Estimated by a model fitted to DFT

We ran surrogate r2SCAN+rVV10 on Cmcm FeAl6(100) on P6/mmm TiB2(10-12) and found that its ideal work of separation (W_sep) is 3.4 J/m2.

We ran surrogate r2SCAN+rVV10 on the orthorhombic CaAg (001)/α2-Ti3Al (0001) interface and found that its ideal work of separation (W_sep) is 2.1 J/m2.